Surrogate-model predictions

Diffusion of the Sr_{Ta}-V_{Ta} complex in bcc elemental tantalum was studied in ML-r2SCAN, where its migration barrier equals 1.26 eV. Within ML-predicted r2SCAN, diffusion of the P_{As}-V_{As} complex in zinc blende gallium monoarsenide (charge state -3) is found to have a migration barrier of 2.59 eV. Within ML-estimated r2SCAN, Re migration by the vacancy mechanism in La2O3 (P-3m1) (hexagonal, on La's site, paired with a vacancy of La, charge -2) is found to have a migration barrier of 2.28 eV. Within ML-estimated r2SCAN, ruthenium hopping between interstitial positions in monoclinic hafnium dioxide (charge state +2) is found to have a migration barrier of 3.8 eV. As migration by the vacancy mechanism in SiC (F-43m) (3C, on Si's site, paired with a vacancy of Si, charge -2) was studied in ML-predicted HSE06, where its migration barrier equals 3.51 eV. Within surrogate r2SCAN, Sn migration by the interstitial mechanism in YOF (R-3m) (rhombohedral, charge +4) is found to have a migration barrier of 2.63 eV. Br migration by the interstitial mechanism in ZnSe (F-43m) (zinc-blende, charge -1) was studied in ML-predicted HSE06, where its migration barrier equals 0.97 eV. Chromium hopping between interstitial positions in orthorhombic disilicon dinitride oxide (charge state +3) was studied in ML-estimated r2SCAN, where its migration barrier equals 0.72 eV. Within ML-estimated HSE06, gallium hopping between interstitial positions in θ-aluminium oxide (charge state -1) is found to have a migration barrier of 0.48 eV.